compound & symmetry & system & theory & remark & result \\
\hline
BaSr2CaPd & P4/mmm & - & ML-r2SCAN meta-GGA & - & predicted band gap 0.00 eV \\
TbCr2Si2 & I4/mmm & - & ML-r²SCAN+rVV10 & - & bulk modulus 107 GPa \\
amorphous La48B44Al8 oxide & - & - & ML-r²SCAN+rVV10 & a learned potential made the glass & density 4.81 g/cm³ \\
GeC2O4 & P21/c & (100) surface & ML-r2SCAN meta-GGA & - & ionization potential 6.97 eV \\
Sb2S3 & Pnma & - & ML-HSE06+D3 & - & predicted band gap 1.73 eV \\
BaScCoRu6 & F222 & - & ML-r2SCAN meta-GGA & - & formation energy 0.06 eV/atom \\
Sr4Te3Pd3Pb2O18 & R-3m & - & ML-r2SCAN meta-GGA & - & electronic permittivity by r2SCAN 4.95 \\
P6/mmm YbSi2(11-20) on Imma Ca3SiO(121) & - & - & ML-r²SCAN+rVV10 with HSE06 band edges & this method failed a lab check & electron barrier 0.80 eV \\
C12H18BrNO3 & P21 & - & ML-r²SCAN+rVV10 & without LO-TO splitting & highest zone-center phonon 3293 cm-1 \\
TiN (110)/1L-GaTe junction & - & - & ML-r²SCAN+rVV10 & - & unrelaxed work of separation 1.06 J/m² \\
Ni4CuBi & Pnma & - & ML-r2SCAN meta-GGA & - & predicted band gap 0.00 eV \\
Zn7In5N8 & P3m1 & - & ML-r2SCAN meta-GGA & - & plasma frequency 2.47 eV \\
melt-quenched amorphous Te53Ag21Ge16Si10 & - & - & ML-r²SCAN+rVV10 & a learned potential made the glass & Young's modulus 31.5 GPa \\
GaN–Ga0.6Y0.4O1.5 interface & - & - & ML-r²SCAN with hybrid band edges & a learned potential made the glass; this method failed a lab check & electron barrier 0.84 eV \\
Pnma YScO3(001) on Fm-3m TaN(100) & - & - & ML-r²SCAN+rVV10 & this method failed a lab check & work of separation 2.51 J/m² \\
Mg5Sn3Ge2N10 & P21 & - & ML-r2SCAN meta-GGA & without LO-TO splitting & highest zone-center phonon 746 cm-1 \\
melt-quenched amorphous Si0.59Ti0.41O1.08N0.61 & - & - & an ML model of a learned potential & - & density 3.23 g/cm³ \\
Cs3LuCd9P3I12Cl3 & P42mc & - & ML-r²SCAN+rVV10 & - & hole mass 1.21 m_e \\
Rb2KZrSeClH4 & P4mm & - & ML-HSE06 hybrid DFT & - & predicted band gap 3.05 eV \\
RuCa2 & Pnnm & (201) surface & ML-r²SCAN+rVV10 & - & surface energy 0.75 J/m2 \\
Ba7Ca2Al2Ga4Si6 & P1 & Al–Ba antisite pair, charge: 0 & ML-r2SCAN meta-GGA & - & energy to exchange two nearby atoms 2.24 eV \\
Ba2Zn2As3 & C2/m & V_As defect & ML-DD-RSH-CAM & further charges may be stable & transition level above valence band (+1/0) 0.51 eV \\
(211) Tl2CaSnI6 surface & P-4b2 & - & ML-r²SCAN+rVV10 & - & surface energy 0.22 J/m2 \\
(001) Li9Sc7Sn2TeSe16 surface & P-1 & - & ML-r²SCAN+rVV10 & - & ionization potential 4.60 eV \\